ML estimates for materials that may not exist.

ML-DFT (r2SCAN) predicts that monoclinic Ti-Co-In compound TiCo4In11 (P2/m) has an elastic stiffness C44 of 42.2 GPa.

ML-DFT (r2SCAN) gives HfPt5P2 (Immm) an elastic stiffness C44 of 31.8 GPa.

ML-DFT (r2SCAN) predicts that monoclinic Ti-Ta-Ir compound Ti2Ta8Ir (C2/m) has an elastic stiffness C44 of 69.3 GPa.

ML-DFT (r2SCAN) predicts that monoclinic Zr2Si3Ag6SnO12 (Cc) has an elastic stiffness C44 of 26.8 GPa.

ML-DFT (r2SCAN) predicts that rhombohedral calcium indium arsenide CaIn2As9 (R-3m) has an elastic stiffness C44 of 21.9 GPa.

ML-DFT (r2SCAN) predicts that Nb2Ni4Pt (C2/m) has an elastic stiffness C44 of 104.9 GPa.

ML-DFT (r2SCAN) gives hexagonal Ca25Mg3GeRh (P6/mmm) an elastic stiffness C44 of 11.9 GPa.

ML-DFT (r2SCAN) predicts that rhombohedral Ba-Co-Pt-Ga compound Ba2CoPtGa6 (R-3m) has an elastic stiffness C44 of 48.7 GPa.

ML-DFT (r2SCAN) predicts that trigonal Al5Y2La12Si10Ge (P31m) has an elastic stiffness C44 of 45.1 GPa.

ML-DFT (r2SCAN) predicts that Sc5TeO5 (C2/m) has an elastic stiffness C44 of 54.1 GPa.

ML-DFT (r2SCAN) gives ZrCaMgIn (F-43m) an elastic stiffness C44 of 58.9 GPa.

ML-DFT (r2SCAN) predicts that orthorhombic TmGeZr2 (Pnma) has an elastic stiffness C44 of 56.7 GPa.

ML-DFT (r2SCAN) predicts that BaZn2 (Fd-3m) has an elastic stiffness C44 of 13.8 GPa.

ML-r2SCAN+rVV10 predicts that orthorhombic BPI3Br3 (Pnma) has an elastic stiffness C44 of 3.6 GPa.

ML-DFT (r2SCAN) gives tetragonal UPrAsO (P4/nmm) an elastic stiffness C44 of 35.6 GPa.

ML-DFT (r2SCAN) gives hexagonal SnTa4SiC2 (P-6m2) an elastic stiffness C44 of 147.2 GPa.

ML-DFT (r2SCAN) gives tetragonal Mn-Ru-Rh compound MnRuRh6 (P4/mmm) an elastic stiffness C44 of 189.7 GPa.

ML-DFT (r2SCAN) predicts that tetragonal calcium copper silver nitride Ca2CuAgN (P4/mmm) has an elastic stiffness C44 of 32.2 GPa.

ML-DFT (r2SCAN) predicts that tetragonal VCu8SiPd8 (I4mm) has an elastic stiffness C44 of 87.7 GPa.

ML-DFT (r2SCAN) predicts that YNi2Cu2Zn (Cmmm) has an elastic stiffness C44 of 54.7 GPa.

ML-DFT (r2SCAN) gives CaFeGa (P1) an elastic stiffness C44 of 39.9 GPa.

ML-DFT (r2SCAN) predicts that tetragonal Y-Ru-Sn compound YRu2Sn (I4/mmm) has an elastic stiffness C44 of 72.4 GPa.

ML-DFT (r2SCAN) predicts that Sn3CuZn2 (P4/mmm) has an elastic stiffness C44 of 14.5 GPa.

ML-DFT (r2SCAN) gives tetragonal Ca-Hf-Pd compound Ca3HfPd4 (P4/mmm) an elastic stiffness C44 of 28.7 GPa.